| Compound | Symmetry | System | Method | Remark | Result |
|---|---|---|---|---|---|
| HgCu4Mg | F-43m, no. 216 | - | ML-r²SCAN | - | predicted bandgap 0.0 eV |
| Ni5CoGa2Mn6 | P-3m1, no. 164 | - | ML-r²SCAN | - | formation energy from the elements -0.3 eV/atom |
| BaCd2O3 | Cmc21, no. 36 | - | ML-r²SCAN | - | shear modulus 16 GPa |
| WYN2 | P-1, no. 2 | point defect Re_{W} | ML-r²SCAN | further charges may be stable | (+/0) charge transition level above the VBM 0.6 eV |
| PdAgCa2Sb2 | Pmc21, no. 26 | - | ML-HSE | - | predicted bandgap 0.0 eV |
| 1L-MoS2 on a PdTe2 electrode | - | - | ML-r2SCAN+rVV10 with HSE06 band edges | this method failed a lab check | Schottky barrier to the conduction band 0.7 eV |
| TaLu7O16 | C2, no. 5 | temperature: 300 | ML-r²SCAN | - | isotope-pure κ_ph at T = 300 K, averaged over directions (BTE, r2SCAN) 9 W m⁻¹ K⁻¹ |
| In0.75Ga0.25As/ZnSe on GaSb(001) | - | - | ML-HSE06 + SOC | this method failed a lab check | valence band offset ΔE_v (positive if lower in ZnSe) 0.6 eV |
| Ni4Ga2Al6Mn | R-3, no. 148 | - | ML-r²SCAN | - | shear modulus 76 GPa |
| Ni5Ga3 on H-terminated diamond(001) | - | - | ML-r2SCAN with HSE06 band edges | this method failed a lab check | Schottky barrier to the conduction band 4.9 eV |
| B-doped Pd at 400 K | - | - | ML-r²SCAN | - | free energy of solute segregation to grain boundaries -0.4 eV |
| AlNi3Si4 | P21/m, no. 11 | (1 0 0) facet | ML-r²SCAN | - | ΔE_OOH* (r2SCAN) 2.4 eV |
| Ag4ScLa3Ba4Se12 | P2/m, no. 10 | - | ML-r²SCAN | - | optical permittivity ε_opt 6.8 |
| Cu(001) on CaTiO3(001) (orthorhombic perovskite structure) | - | - | ML-r2SCAN+rVV10 with HSE06 band edges | - | Schottky barrier to the conduction band 0.2 eV |
| Ta2S | P4/nmm, no. 129 | one sulfur and one tantalum atom with their lattice sites swapped, charge: 0 | ML-r2SCAN+rVV10 | - | close anti-site pair energy 3.4 eV |
| Ti3O7H2 | C2/m, no. 12 | point defect V_{O}[0], under oxygen-rich conditions | ML-r²SCAN | - | ΔE_f 3.7 eV |